{"formula": "β-Al₀.₂₅In₀.₂₅Ga₁.₅O₃/β-(AlₓGa₁₋ₓ)₂O₃ (x = 0.75) (substrate: β-Al₀.₅In₀.₅GaO₃(−201))", "xc": "an ML model of a dielectric-dependent hybrid+SOC", "remark": "this method failed a lab check", "CBO (β-Al₁.₅Ga₀.₅O₃ − β-Al₀.₂₅In₀.₂₅Ga₁.₅O₃) [eV]": 0.97}
{"formula": "PbSnO3/CaTiO3 on KTaO3(001)", "xc": "an ML model of a dielectric-dependent hybrid+SOC", "remark": "this method failed a lab check", "CBO (CaTiO₃ − PbSnO₃) [eV]": 0.07}